Predictions of a model fitted to DFT:

When La2Si2Ni2Bi5Sb5 (space group Immm) is calculated with ML-r2SCAN, the intrinsic resistivity at 300 K is 64 micro-ohm cm. When EuTaSi₃Ag (space group Fm3̄m, No. 225) is calculated with ML-r2SCAN, the intrinsic resistivity at 300 K is 61 micro-ohm cm. When EuPd₂P₂ (space group I4/mmm, No. 139) is calculated with ML-PBEsol, the intrinsic resistivity at 300 K is 22.8 micro-ohm cm. We ran ML-r2SCAN on Y₃SnSe₂ (space group Immm, No. 71) and found that its intrinsic resistivity at 300 K is 24.1 micro-ohm cm. We ran ML-r2SCAN on La12Sn3Bi6S17 (space group Pm-3m) and found that its intrinsic resistivity at 300 K is 54 micro-ohm cm. We ran ML-r2SCAN on Sc₆SnSe₂ (space group P2₁/c, No. 14) and found that its intrinsic resistivity at 300 K is 181 micro-ohm cm. When TbCoSnH2 (space group P63/mmc) is calculated with ML-r2SCAN, the intrinsic resistivity at 300 K is 39.6 micro-ohm cm. We ran ML-r2SCAN on La₃CTe (space group P2₁/m, No. 11) and found that its intrinsic resistivity at 300 K is 183 micro-ohm cm.